Compound & Symmetry & Case & Method & Result \\
\hline
monoclinic SrBi2O6 & C2/m & for T = 300 K & ML-r2SCAN+U & monoisotopic lattice thermal conductivity 6 W/(m·K) \\
monoclinic Ca10La3GaH32 & P21 & - & ML-r2SCAN & direction-averaged phonon thermal conductivity of the isotopically pure crystal at 300 K from the Boltzmann transport equation with r2SCAN 3.2 W/(m·K) \\